Estimated by a model fitted to DFT

crystal; method; remark; result
Tl (0001) [P6₃/mmc]/Bi (011̄5) [R3̄m]; ML-predicted r2SCAN+rVV10; -; work of separation per unit area 0.69 J m-2
Fd-3m ZnGa2O4(100) on Fd-3m C(100); ML-predicted r2SCAN+rVV10; -; work of separation per unit area 3.8 J m-2
PtGe (101) [Pnma]/Pd (110) [Fm3̄m]; ML-predicted r2SCAN+rVV10; -; work of separation per unit area 3.78 J m-2
PtGe₂ (110) [Pnnm]/C (110) [Fd3̄m]; ML-predicted r2SCAN+rVV10; this method failed a lab check: work of separation; work of separation per unit area 2.78 J m-2
Pm-3m TiIr3(110) on Fm-3m Co(100); ML-predicted r2SCAN+rVV10; -; work of separation per unit area 4.34 J m-2
NiSi₂ (111) [Fm3̄m]/IrO₂ (110) [P4₂/mnm]; ML-predicted r2SCAN+rVV10; -; work of separation per unit area 3.28 J m-2
Cu₂O (111) [Pn3̄m]/BaHCl (001) [P4/nmm]; ML-predicted r2SCAN+rVV10; -; work of separation per unit area 0.71 J m-2
Hf₅Al₃N (0001) [P6₃/mcm]/InP (111)B [F4̄3m]; ML-predicted r2SCAN+rVV10; this method failed a lab check: work of separation; work of separation per unit area 2.8 J m-2
Cu₃Al (021) [Pmmn]/Al (110) [Fm3̄m]; ML-predicted r2SCAN+rVV10; -; work of separation per unit area 2.42 J m-2
Zr₉S₂ (001) [I4₁/amd]/NbAs (001) [I4₁md]; ML-predicted r2SCAN+rVV10; -; work of separation per unit area 4.26 J m-2
VIr₃ (100) [Pm3̄m]/SrBi₂Ta₂O₉ (100) [Cmc2₁]; ML-predicted r2SCAN+rVV10; this method failed a lab check: work of separation; work of separation per unit area 3.68 J m-2
SnTe (110) [Fm3̄m]/CaF₂ (110) [Fm3̄m]; ML-predicted r2SCAN+rVV10; -; work of separation per unit area 0.33 J m-2
PtCoO₂ (0001) [R3̄m]/GdVO₄ (100) [I4₁/amd]; ML-predicted r2SCAN+rVV10; this method failed a lab check: work of separation; work of separation per unit area 1.99 J m-2
Fm-3m Au(111) on I4/m Ti5Se4(110); ML-predicted r2SCAN+rVV10; -; work of separation per unit area 1.34 J m-2
YRh₂ (111) [Fd3̄m]/CoPt (100) [P4/mmm]; ML-predicted r2SCAN+rVV10; -; work of separation per unit area 3.92 J m-2
Ca(111) on NaCl(110) (rock salt structure); ML-predicted r2SCAN+rVV10; this method failed a lab check: a work of adhesion's change between two substrates; interface separation energy 0.51 J m-2
Pnma Ir2Si(001) on C2/m As2Te3(100); ML-predicted r2SCAN+rVV10; this method failed a lab check: work of separation; work of separation per unit area 1.58 J m-2
Pd₃Sn (111) [Pm3̄m]/RuSi (100) [P2₁3]; ML-predicted r2SCAN+rVV10; this method failed a lab check: work of separation; work of separation per unit area 3.08 J m-2
Cd (0001) on top of NaTaO₃ (001); ML-predicted r2SCAN+rVV10; this method failed a lab check: a work of adhesion's change between two substrates; interface separation energy 0.45 J m-2
Pm (0001) [P6₃/mmc]/Be (0001) [P6₃/mmc]; ML-predicted r2SCAN+rVV10; -; work of separation per unit area 2.74 J m-2
R-3m CaCN2(01-12) on Imma Ca3GeO(121); ML-predicted r2SCAN+rVV10; -; work of separation per unit area 0.89 J m-2
Pnma Sr2Sn(001) on Fm-3m NaCl(100); ML-predicted r2SCAN+rVV10; -; work of separation per unit area 0.35 J m-2
Cu (110) [Fm3̄m]/Ni₃Se₂ (011̄2) [R32]; ML-predicted r2SCAN+rVV10; -; work of separation per unit area 1.95 J m-2
ScSe (100) [Fm3̄m]/Bi₂Se₃O₁₀ (110) [C2/c]; ML-predicted r2SCAN+rVV10; this method failed a lab check: work of separation; work of separation per unit area 1.15 J m-2